| crystal | space group | functional | static permittivity |
|---|---|---|---|
| Gd3Sb5O12 | #160 | ML-r²SCAN+D4 | 14.9 |
| Ti3Hf2Si4N12 | #8 | ML-r²SCANh | 24.9 |